Machine-learning estimates, not calculations

Task: estimate the ML-estimated HSE06 result for one K atom in place of a host Si atom paired with Ta occupying one Si site at nearest-neighbour distance in beta-Si3N4 (remark: shallow levels aren't counted).
Answer: transition level above valence band (+2/+1) 0.41 eV

Q: What does ML-HSE06 give for Sb occupying one Y site with Zr at a site normally held by Y as its nearest neighbour in bixbyite Y2O3 (remark: shallow levels aren't counted)?
A: The -2/-3 ionization level above the VBM is 5.48 eV.

Q: What does estimated HSE06 give for interstitial Fe and one C atom in place of a host Ge atom on neighbouring sites in diamond-cubic Ge in Fd-3m (remark: shallow levels aren't counted)?
A: The +1/0 thermodynamic level (from VBM) is 0.47 eV.

Task: estimate the estimated HSE06 result for the Na_Hf-Y_Hf pair in monoclinic HfO2 (remark: shallow levels aren't counted).
Answer: transition level above valence band (0/-1) 0.89 eV

Q: What does surrogate HSE06 give for a nearest-neighbor pair of tungsten at a zirconium site and a Ba_Zr substitution in HfZrO4 in Pc (an ordered alloy) (remark: shallow levels aren't counted)?
A: The (-4/-5) level measured from the valence band maximum is 5.3 eV.

Task: estimate the ML-HSE06 result for interstitial Fe beside the O vacancy in θ-Al2O3 in C2/m (remark: shallow levels aren't counted).
Answer: +3/+2 ionization level above the VBM 2.18 eV

Task: estimate the ML-predicted HSE06 result for Hf on Be's site next to Y on Be's site in wurtzite BeO (remark: shallow levels aren't counted).
Answer: location of ε(+1/0) above the valence band edge 7.5 eV

Q: What does estimated HSE06 give for the As monovacancy as a nearest neighbour of Fe at a site normally held by Ga in zinc-blende GaAs (remark: shallow levels aren't counted)?
A: The transition level above valence band (-1/-2) is 1.02 eV.